Machine-learning estimates, not calculations

I4/m Nb21S8(100) on Pm-3m Ni3Si(100) was studied in surrogate r²SCAN+rVV10, where its ideal work of separation (W_sep) equals 4.2 J/m^2.
Within surrogate r²SCAN+rVV10, Fd-3m NdPt2(100) on Fm-3m BaO(100) (remark: this method failed a lab check: work of separation) is found to have an ideal work of separation (W_sep) of 1.55 J/m^2.
Nb4O5 (100) on a TiSi (210) substrate was studied in surrogate r²SCAN+rVV10, where its ideal work of separation (W_sep) equals 2.96 J/m^2.
Within surrogate r²SCAN+rVV10, Fd-3m HfMo2(110) on P63/mcm Hf5Si3(10-10) is found to have an ideal work of separation (W_sep) of 5.61 J/m^2.